These calculated values have been blurred a little, so none is exact.

Entry for B in Ni at 500 K: approximate r2SCAN segregation energy at the most favorable site = -1.8 eV.
The approximate r2SCAN value of the interfacial segregation energy relative to bulk In0.5Ga0.5P for B replacing Ga or In at the interface of In0.5Ga0.5P grown on GaAs(001) (areal density 0.78 × 10¹⁴ cm⁻²) is about -0.1 eV.
We report the approximate HSE06 (VASP, unrelaxed, k points: 2) shift in the Schottky barrier for electrons for the P-for-Si substitution in layer 1 of a-Ti0.50(Si,Ge)0.50/Si0.5Ge0.5 interface sample 15 (site 1, NN: 3 Ge + 1 Si) as -0.36 eV.
Entry for Bi replacing As or P at the interface of In0.5Ga0.5P grown on GaAs(001) (areal density 0.78 × 10¹⁴ cm⁻²): approximate r2SCAN interfacial segregation energy relative to bulk In0.5Ga0.5P = -0.1 eV.
For the junction between gallium phosphide and Ga0.3125Al0.6875P, strained to GaP (110), the valence band step from Al0.6875Ga0.3125P to GaP at the approximate HSE06 + spin-orbit coupling level of theory is about 0.13 eV.
When V_O-mediated N_O diffusion in tin monoxide (P4/nmm, tetragonal, tetragonal, singly positive) is treated with approximate HSE06, the migration barrier within the (0 0 1) plane is about 1.30 eV.
